compound	functional	remark	work of separation [J/m²]
TiSe2(0001)/SrBi2O4(100)	ML-r2SCAN+rVV10	this method failed a lab check	0.28
KCl(100)/MoO3(100)	ML-r2SCAN+rVV10	this method failed a lab check	0.14
Im-3m W(110) on I4/mmm Ba3In2O6(001)	ML-r2SCAN+rVV10	this method failed a lab check	1.66
CuCl(110)/Ir(110)	ML-r2SCAN+rVV10	this method failed a lab check	2.13